Q: What does ML-hybrid DFT (HSE06) give for Ni₅Zn₂As (Cmmm)?
A: The predicted band gap is 0.0 eV.

Task: estimate the ML-DFT (r2SCAN) result for Ce₂FeRu₃ (R3̄m).
Answer: energy of formation -0.2 eV/atom

Task: estimate the ML-DFT (r2SCAN) result for the (0001) facet of IrPd₇Sb₈ (P3̄m1).
Answer: work function 4.7 eV

Task: estimate the ML-DD-RSH-CAM result for Br_Se in SiSe₂ (silicon diselenide) (Ibam) (remark: further charges may be stable).
Answer: transition level above valence band (0/-1) 2.6 eV

Q: What does ML-HSE06+SOC give for the Al₀.₈₁₂₅Ga₀.₁₈₇₅As₀.₆₈₇₅P₀.₃₁₂₅/In₀.₁₈₇₅Al₀.₇₅Ga₀.₀₆₂₅As₀.₉₃₇₅Sb₀.₀₆₂₅ heterojunction, coherently strained to (110)-oriented InP (remark: this method failed a lab check)?
A: The electron barrier from the first layer into the second is 0.2 eV.

Task: estimate the ML-r2SCAN+rVV10 result for NaSrBi (P6̄2m).
Answer: bulk modulus 30 GPa

Q: What does ML-r2SCAN+U+rVV10 and HSE06 give for CsMn₃VCd₆I₂₁ (P6₃/mmc)?
A: The electronic permittivity is 4.4.

Task: estimate the ML-r2SCAN+rVV10 result for FrRbSnCl6 (F-43m).
Answer: shear modulus 7 GPa

Task: estimate the ML-DFT (r2SCAN) result for Y₂Ir₄AgGa₃ (P4̄m2).
Answer: plasma frequency 3.5 eV

Task: estimate the ML-r2SCAN+rVV10 result for the (100) facet of BaLuCuSe₃ (Cmcm) (from the bulk band edges).
Answer: ionization energy 4.1 eV

Task: estimate the ML-DFT (r2SCAN) result for Zr₂PdN (R3m).
Answer: plasma frequency 3.5 eV

Q: What does ML-DFT (r2SCAN) give for the (110) surface of CdZn26S27 (F-43m)?
A: The surface energy is 0.5 J/m2.

Q: What does ML-r2SCAN+rVV10 give for Ti₂H₅LiO₂ (Pbca)?
A: The hole mass is 1.9 m_e.

Task: estimate the ML-HSEsol result for K₅Cu₃Ni₂Ge₅P₁₀ (I4/m).
Answer: static permittivity 13

Task: estimate the ML-DFT (r2SCAN) result for the (130) facet of Cs₂Ni₃Se₄ (Fmmm).
Answer: surface energy 0.2 J/m2

Q: What does ML-HSE06+SOC give for the InAs₀.₆₈₇₅P₀.₃₁₂₅/In₀.₈₇₅Al₀.₁₂₅As₀.₇₅Sb₀.₂₅ heterojunction, coherently strained to (001)-oriented In₀.₆₂₅Al₀.₃₇₅Sb (remark: this method failed a lab check)?
A: The electron barrier from the first layer into the second is 0.1 eV.

Q: What does ML-hybrid DFT (HSE06) give for B₁₄H₁₁NO (P2₁)?
A: The predicted band gap is 4.7 eV.

Q: What does ML-r2SCAN, quasi-harmonic to first order give for SrBeZn₃SnO₇ (C2/c)?
A: The mean linear thermal expansion at 300 K by r2SCAN is 6 10⁻⁶/K.

Task: estimate the ML-DFT (r2SCAN) result for amorphous Sb48Pb23Nb15Zn14 oxide (remark: a learned potential made the glass).
Answer: static dielectric constant 18

Q: What does ML-r2SCAN+rVV10 give for C₁₄H₈ClCaN₅O₄ (Cc)?
A: The hole mass is 12 m_e.

Q: What does ML-HSE06+SOC give for the CdS₀.₇₅Te₀.₂₅/In₀.₅Al₀.₅As₀.₃₇₅P₀.₆₂₅ heterojunction, coherently strained to (001)-oriented InP (remark: this method failed a lab check)?
A: The electron barrier from the first layer into the second is 0.7 eV.

Task: estimate the ML-hybrid DFT (HSE06) result for Sb₁₆In₃ (Cmmm).
Answer: predicted band gap 0.0 eV

Task: estimate the ML-DFT (r2SCAN) result for a ScGa₂ contact on CdZnTe₂(110).
Answer: interface energy 0.4 J/m²

Task: estimate the ML-r2SCAN with HSE06 band edges result for a VP contact on SiGe(001) (remark: this method failed a lab check).
Answer: electron barrier 0.7 eV